A fitted model's guesses for real and hypothetical materials (not calculations)

Q: What does ML-r2SCAN+rVV10 give for rhombohedral Li$_4$P$_2$Sr (space group R-3m, #166)?
A: The electron effective mass is 0.45 m_e.